Learned estimates of DFT results for possibly hypothetical materials (not simulated directly):

With an ML model of the bands' velocities (r2SCAN, with PBEsol's spin-orbit correction), we obtain for Sc3ZnGa2 in P4/mmm a plasma energy in r2SCAN of 3.23 eV. Calculations on Sc6In15PbAu2 in P-42m, no. 111 with ML-r2SCAN yield a plasma frequency of 3.64 eV. With ML-r2SCAN+rVV10 with HSE06 band edges, we obtain for Fm-3m CsF(100) on F-43m AlAs(110), fit 2 a valence offset (film less substrate) of -1.71 eV. Calculations on glassy La2O3-TiO2-SiO2 (27.7 mol% TiO2 and 26.3 mol% SiO2, balance La2O3) with ML-r2SCAN (remark: a learned potential made the glass) yield a formation energy of -3.46 eV/atom. With ML-r2SCAN+rVV10 with HSE06 band edges, we obtain for P42/nmc ZrO2(101) on P-3m1 Ge2Sb2Te5(0001) a valence offset (film less substrate) of -3.38 eV. With ML-r2SCAN+rVV10 with HSE06 band edges, we obtain for a Sn dopant on an In site (SnIn) in AgInSiTe4 in I-4, no. 82 (remark: further charges may be stable) a transition level above valence band (+1/0) of 1.01 eV. Calculations on KAu2Cd3 in P6/mmm, no. 191 with ML-r2SCAN yield a formation energy of -0.24 eV per atom. Calculations on CaLuZrO3N in Pnma, no. 62 with ML-PBE0 yield a predicted band gap of 3.99 eV. Calculations on the Cu3RuO6 (01-12) surface in R-3, no. 148 with ML-r2SCAN yield a work function of 6.11 eV. Calculations on a Hf5Si3 contact to 4H-SiC(000-1) with ML-r2SCAN with HSE06 band edges (remark: this method failed a lab check) yield an electron barrier of 1.06 eV. Calculations on tetragonal InPS4(100)/monoclinic ZnV2O6(10-1) with ML-r2SCAN+rVV10 with HSE06 band edges yield a valence offset (film less substrate) of 1.17 eV. With ML-r2SCAN, we obtain for SmAsS4 in I4_1/acd, no. 142 (remark: without LO-TO splitting) a highest zone-center phonon frequency of 452 cm⁻¹. Calculations on the β-Al0.75Ga1.25O3/β-Al0.75In0.5Ga0.75O3 heterojunction, pseudomorphic on β-Ga2O3(001) with an ML model of a dielectric-dependent hybrid + spin-orbit coupling (remark: this method failed a lab check) yield an electron barrier from the first layer into the second of -0.57 eV. With ML-HSE06, we obtain for the (100) surface of BaP4 in P21/c (from the bulk band edges) an ionization potential of 3.42 eV. With ML-HSE06, we obtain for the MnBr2·2H2O (20-1) surface in C2/m, no. 12 (from the bulk band edges) an ionization potential of 7.11 eV. With ML-BEEF-vdW, on RPBE's structures, we obtain for the (001) surface of Pd5EuSe2 in I4/mmm an adsorption energy of S by BEEF-vdW of 0.79 eV.